Rough figures, taken from calculations and perturbed at random

We ran approximate HSE on Hf-site Sc adjacent to Zr-site Y in ZrHfO₄ (space group Pc) (an ordered alloy) and found that its E_bind (neutral pair from neutral constituents, isolated defects minus complex) is 0.95 eV.